Machine-learning estimates, not calculations

| Crystal | Functional | Remark | Interface separation energy [J/m²] |
|---|---|---|---|
| SiTe2(0001) (P-3m1) on a ZnCN2(110) (I-42d) substrate | ML-predicted r²SCAN+rVV10 | this method failed a lab check: work of separation | 0.27 |